Rough figures, taken from calculations and perturbed at random

compound; symmetry; case; method; remark; result
wurtzite GaN; No. 186; Mn_{Ga}-C_{N} complex; approximate DFT-HSE06; -; E_bind (positive means attraction) for Fermi level in the middle of the gap 0.2 eV
α-quartz SiO2; P3221; N on O's site next to Zr on Si's site; approximate DFT-HSE06; -; E_bind (positive means attraction) for Fermi level at the conduction band minimum -0.14 eV
ordered Hf0.5Zr0.5O2; No. 7; N_{O}-Mg_{Hf} complex, modeled as an ordered alloy; approximate DFT-HSE06; "the host may rearrange around Mg_Hf–N_O(0); the host may rearrange around Mg_Hf(0)"; E_bind (positive means attraction) for neutral defects 3.34 eV
hexagonal La2O3; P-3m1; Sr on La's site next to a vacancy of O; approximate DFT-HSE06; -; E_bind (positive means attraction) for Sr_{La}[−1] + V_{O}[0] -> (Sr_{La}–V_{O})[−1] 0.12 eV
monoclinic Ga2O3; -; V_{Ga}-Ca_{Ga} complex; approximate DFT-HSE06; "Ca_Ga–v_Ga(0) can rearrange into a lower defect; Ca_Ga–v_Ga can rearrange into a lower defect; v_Ga(+1) can rearrange into a lower defect; the host may rearrange around v_Ga(+1); v_Ga can rearrange into a lower defect"; E_bind (positive means attraction) for Ca_{Ga}[−1] + V_{Ga}[+1] -> (Ca_{Ga}–V_{Ga})[0] 0.81 eV
diamond cubic Si; -; H_{i}-Al_{Si} complex; approximate DFT-HSE06; -; E_bind (positive means attraction) for Al_{Si}[−1] + H_{i}[+1] -> (Al_{Si}–H_{i})[0] 0.95 eV
monoclinic ZrO2; -; Cl_{O}-Ca_{Zr} complex; approximate DFT-HSE06; -; E_bind (positive means attraction) for Ca_{Zr}[−2] + Cl_{O}[0] -> (Ca_{Zr}–Cl_{O})[−2] 1 eV
indium gallium zinc oxide (InGaZnO4); No. 10; V_{In}-N_{O} complex, modeled as an ordered alloy; approximate DFT-HSE06; the host may rearrange around v_In(0); E_bind (positive means attraction) for neutral defects 3.58 eV
m-HfO2; -; Mg_{Hf}-Ca_{Hf} complex; approximate DFT-HSE06; "the host may rearrange around Ca_Hf–Mg_Hf(0); the host may rearrange around Ca_Hf(0)"; E_bind (positive means attraction) for Ca_{Hf}[0] + Mg_{Hf}[0] -> (Ca_{Hf}–Mg_{Hf})[0] 0.99 eV
MgO; Fm-3m; Ti on Mg's site next to a vacancy of O; approximate DFT-HSE06; Ti_Mg–v_O(+4) may not be converged; E_bind (positive means attraction) for Ti_{Mg}[+2] + V_{O}[+2] -> (Ti_{Mg}–V_{O})[+4] -1.71 eV
4H-SiC; No. 186; F_{i}-Al_{Si} complex; approximate DFT-HSE06; -; E_bind (positive means attraction) for neutral defects 3.38 eV
zinc-blende GaAs; No. 216; C_{As}-Be_{Ga} complex; approximate DFT-HSE06; -; E_bind (positive means attraction) for neutral defects -1.25 eV
beta-Si3N4; -; B_{Si}-Al_{Si} complex; approximate DFT-HSE06; -; E_bind (positive means attraction) for neutral defects 0.62 eV
C; Fd-3m; Al on C's site next to Si on C's site; approximate DFT-HSE06; -; E_bind (positive means attraction) for Al_{C}[+1] + Si_{C}[0] -> (Al_{C}–Si_{C})[+1] 1.17 eV
2H-WS2; -; V_{S}-Cl_{S} complex; approximate DFT-HSE06; -; E_bind (positive means attraction) for neutral defects 0.76 eV
wurtzite AlN; P63mc; Li on Al's site next to Si on Al's site; approximate DFT-HSE06; -; E_bind (positive means attraction) for Fermi level at the valence band maximum -0.54 eV
cubic Y2O3; No. 206; N_{O}-Ge_{Y} complex; approximate DFT-HSE06; -; E_bind (positive means attraction) for Ge_{Y}[+1] + N_{O}[−1] -> (Ge_{Y}–N_{O})[0] 1.16 eV
bixbyite In2O3; No. 206; F_{i}-Mg_{In} complex; approximate DFT-HSE06; "Mg_In–F_i(0) can rearrange into a lower defect; Mg_In–F_i can rearrange into a lower defect; F_i can rearrange into a lower defect"; E_bind (positive means attraction) for Mg_{In}[0] + F_{i}[0] -> (Mg_{In}–F_{i})[0] 0.59 eV
wurtzite ZnO; P63mc; Cu on Zn's site next to N on O's site; approximate DFT-HSE06; -; E_bind (positive means attraction) for Cu_{Zn}[0] + N_{O}[0] -> (Cu_{Zn}–N_{O})[0] 0.11 eV
h-BN; -; H_{i}-O_{N} complex; approximate DFT-HSE06; O_N–H_i(+2) is lower with its parts further apart; E_bind (positive means attraction) for O_{N}[+1] + H_{i}[+1] -> (O_{N}–H_{i})[+2] -3.47 eV
zinc-blende GaP; -; H_{i}-S_{P} complex; approximate DFT-HSE06; -; E_bind (positive means attraction) for S_{P}[+1] + H_{i}[+1] -> (S_{P}–H_{i})[+2] -0.2 eV
alpha-Al2O3; -; V_{Al}-Zn_{Al} complex; approximate DFT-HSE06; "Zn_Al–v_Al(+1) can rearrange into a lower defect; Zn_Al–v_Al can rearrange into a lower defect; the host may rearrange around v_Al(+1); v_Al can rearrange into a lower defect"; E_bind (positive means attraction) for Zn_{Al}[0] + V_{Al}[+1] -> (Zn_{Al}–V_{Al})[+1] 0.36 eV
alpha-quartz GeO2; No. 152; V_{O}-V_{O} complex; approximate DFT-HSE06; v_O–v_O(+4) may not be converged; E_bind (positive means attraction) for Fermi level at the host's own trapped hole's level 0.18 eV
molybdenite (MoS2); No. 194; V_{Mo}-O_{S} complex; approximate DFT-HSE06; -; E_bind (positive means attraction) for O_{S}[0] + V_{Mo}[−1] -> (O_{S}–V_{Mo})[−1] 0.74 eV
hafnon (HfSiO4); -; Si_{Hf}-N_{O} complex; approximate DFT-HSE06; "N_O–Si_Hf(+5) may not be converged; N_O(+5) may not be converged; the host may rearrange around N_O(+5)"; E_bind (positive means attraction) for N_{O}[+5] + Si_{Hf}[0] -> (N_{O}–Si_{Hf})[+5] 3.26 eV
rutile SnO2; P42/mnm; Al on Sn's site next to Nb on Sn's site; approximate DFT-HSE06; -; E_bind (positive means attraction) for neutral defects 2.66 eV
bixbyite Sc2O3; -; Zr_{Sc}-Mg_{Sc} complex; approximate DFT-HSE06; -; E_bind (positive means attraction) for Mg_{Sc}[−1] + Zr_{Sc}[+1] -> (Mg_{Sc}–Zr_{Sc})[0] 0.39 eV